Estimated by a model fitted to DFT

Calculations on zirconium(10-10) [P6_3/mmc] grown on CuAl(10-1) [C2/m] with surrogate r2SCAN+rVV10 yield an ideal work of separation of 3.53 J/m^2.
With surrogate r2SCAN+rVV10, we obtain for lanthanum tantalate (001) [P2_1/c] grown on dicopper tin trisulfide (010) [Cc] an ideal work of separation of 0.91 J/m^2.
Calculations on nickel monoaluminide (110) [Pm-3m] grown on Ba3SnO(110) [Pm-3m] with surrogate r2SCAN+rVV10 yield an ideal work of separation of 1.04 J/m^2.
Calculations on Ag2BaSnSe4(010) [I222] grown on platinum(II) sulfide (101) [P4_2/mmc] with surrogate r2SCAN+rVV10 yield an ideal work of separation of 0.86 J/m^2.
With surrogate r2SCAN+rVV10, we obtain for zirconia(001) [P4_2/nmc] grown on scandium niobate (110) [P2/c] an ideal work of separation of 1.44 J/m^2.
With surrogate r2SCAN+rVV10, we obtain for Cs2PtC2(10-10) [P-3m1] grown on zinc gallate (111) [Fd-3m] an ideal work of separation of 1.67 J/m^2.
Calculations on tin niobate (100) [C2/c] grown on lanthanum aluminate (0001) [R-3c] with surrogate r2SCAN+rVV10 yield an ideal work of separation of 0.91 J/m^2.
With surrogate r2SCAN+rVV10, we obtain for trinickel diselenide (01-12) [R32] grown on ruthenium dioxide (110) [P4_2/mnm] an ideal work of separation of 0.78 J/m^2.